Estimates for ideal, clean interfaces

When TaNi2(110) on a ScN(100) substrate is calculated with surrogate r2SCAN+rVV10 (remark: this method failed a lab check: work of separation), the work of separation per unit area is 2.32 J/m2.

We ran surrogate r2SCAN+rVV10 on Im-3m Na(110) on C2/m TaAs2(20-1) and found that its work of separation per unit area is 1.42 J/m2.

We ran surrogate r2SCAN+rVV10 on P(010) on a Bi2Al4O9(010) substrate and found that its work of separation per unit area is 0.21 J/m2.

We ran surrogate r2SCAN+rVV10 on ScGe2(010) on an In(001) substrate and found that its work of separation per unit area is 1.58 J/m2.

We ran surrogate r2SCAN+rVV10 on Ti5Te4(100) on a Tl(10-11) substrate and found that its work of separation per unit area is 0.54 J/m2.

When Pnnm In4Se3(010) on Pnma SrHfO3(010) is calculated with surrogate r2SCAN+rVV10, the work of separation per unit area is 0.44 J/m2.

We ran surrogate r2SCAN+rVV10 on Fd-3m LiGa(110) on Pnma Pd3B(001) and found that its work of separation per unit area is 2.56 J/m2.

When Ca(100) on a NaInS2(10-14) substrate is calculated with surrogate r2SCAN+rVV10 (remark: this method failed a lab check: work of separation), the work of separation per unit area is 2.34 J/m2.

We ran surrogate r2SCAN+rVV10 on Ti2GaN(10-10) on an YPt2(110) substrate and found that its work of separation per unit area is 2.11 J/m2.

When ZrB12(111) on a Ti2GaC(0001) substrate is calculated with surrogate r2SCAN+rVV10, the work of separation per unit area is 8.3 J/m2.

When I4/mcm Ni2B(101) on P-3m1 NiTe2(0001) is calculated with surrogate r2SCAN+rVV10, the work of separation per unit area is 1.97 J/m2.

We ran surrogate r2SCAN+rVV10 on Pmmn Cu3Al(001) on Pnma BaCO3(001) (remark: this method failed a lab check: work of separation) and found that its work of separation per unit area is 0.51 J/m2.

We ran surrogate r2SCAN+rVV10 on Nb(110) on a Zr5Al3C(10-10) substrate and found that its work of separation per unit area is 3.97 J/m2.

When LaS(100) on an YB6(111) substrate is calculated with surrogate r2SCAN+rVV10, the work of separation per unit area is 1.14 J/m2.

When YSi(001) on a Rh(111) substrate is calculated with surrogate r2SCAN+rVV10, the work of separation per unit area is 3.75 J/m2.

We ran surrogate r2SCAN+rVV10 on YRh2(110) on a Lu2O3(110) substrate (remark: this method failed a lab check: work of separation) and found that its work of separation per unit area is 1.89 J/m2.

We ran surrogate r2SCAN+rVV10 on PtSe2(0001) on a CaTe(100) substrate (remark: this method failed a lab check: work of separation) and found that its work of separation per unit area is 0.38 J/m2.

When ZrH2(112) on a ZnCr2O4(110) substrate is calculated with surrogate r2SCAN+rVV10 (remark: this method failed a lab check: work of separation), the work of separation per unit area is 2.4 J/m2.

We ran surrogate r2SCAN+rVV10 on the W2C(101)/TiN(001) interface (remark: this method has passed no lab check, and failed one on pairs that react) and found that its interface separation energy is 3.05 J/m2.

When the Ta-terminated tungsten carbide-type TaN(0001)/Mo(110) interface is calculated with surrogate r2SCAN+rVV10 (remark: this method has passed no lab check, and failed one on pairs that react), the interface separation energy is 6.48 J/m2.

When GdSb(100) on a V3B4(110) substrate is calculated with surrogate r2SCAN+rVV10, the work of separation per unit area is 2.4 J/m2.

When Hf5Te4(110) on a ZrW2(100) substrate is calculated with surrogate r2SCAN+rVV10, the work of separation per unit area is 2.44 J/m2.

We ran surrogate r2SCAN+rVV10 on NdHg(100) on a Tm(10-10) substrate and found that its work of separation per unit area is 2.21 J/m2.

When SrO(100) on a HfSe3(001) substrate is calculated with surrogate r2SCAN+rVV10, the work of separation per unit area is 0.42 J/m2.

When I4mm Pb2ZrTiO6(100) [perovskite (110)] on F-43m NbRuSb(100) is calculated with surrogate r2SCAN+rVV10, the work of separation per unit area is 1.86 J/m2.

We ran surrogate r2SCAN+rVV10 on V2C(110) on a RuP2(010) substrate (remark: this method failed a lab check: work of separation) and found that its work of separation per unit area is 4.61 J/m2.

We ran surrogate r2SCAN+rVV10 on NbGa3(112) on an Ir(100) substrate and found that its work of separation per unit area is 4.77 J/m2.

We ran surrogate r2SCAN+rVV10 on PtCoO2(0001) on a ZrRu(111) substrate and found that its work of separation per unit area is 5.61 J/m2.

When MoN(10-10) on an Os(0001) substrate is calculated with surrogate r2SCAN+rVV10, the work of separation per unit area is 4.22 J/m2.

We ran surrogate r2SCAN+rVV10 on CoGa(110) on a BaSrTi2O6(100) [perovskite (110)] substrate (remark: this method failed a lab check: work of separation) and found that its work of separation per unit area is 1.09 J/m2.

When Fm-3m TbAs(100) on P4/nmm SrTiN2(001) is calculated with surrogate r2SCAN+rVV10 (remark: this method failed a lab check: work of separation), the work of separation per unit area is 0.66 J/m2.

When LuMg(100) on a LiI(110) substrate is calculated with surrogate r2SCAN+rVV10 (remark: this method failed a lab check: work of separation), the work of separation per unit area is 0.7 J/m2.